Properties predicted by machine learning for real and hypothetical materials (not simulated directly).

When ZrIr3 in contact with 3C-SiC(110) is calculated with ML-r2SCAN with HSE06 band edges (remark: this method failed a lab check), the hole Schottky barrier is 1.51 eV.

We ran ML-r2SCAN with HSE06 band edges on Ag3Sb in contact with AlSb(110) (remark: this method failed a lab check) and found that its hole Schottky barrier is 0.47 eV.

We ran ML-r2SCAN with HSE06 band edges on Hf2Cu in contact with diamond(111) (remark: this method failed a lab check) and found that its hole Schottky barrier is 1.26 eV.

When Ti3Rh5 in contact with ZnS(001) is calculated with ML-r2SCAN with HSE06 band edges (remark: this method failed a lab check), the hole Schottky barrier is 2.25 eV.

We ran ML-r2SCAN with HSE06 band edges on Ag3Sb in contact with SiGe(100) (remark: this method failed a lab check) and found that its hole Schottky barrier is 0.24 eV.

We ran ML-r2SCAN with HSE06 band edges on ErH2 in contact with GaN(000-1) (remark: this method failed a lab check; 4f levels left out) and found that its hole Schottky barrier is 2.66 eV.

When Ti2Pd3 in contact with AlSb(001) is calculated with ML-r2SCAN with HSE06 band edges (remark: this method failed a lab check), the hole Schottky barrier is 0.55 eV.

We ran ML-r2SCAN with HSE06 band edges on Er2Pt in contact with H-terminated diamond(100) (remark: this method failed a lab check; 4f levels left out) and found that its hole Schottky barrier is 1.42 eV.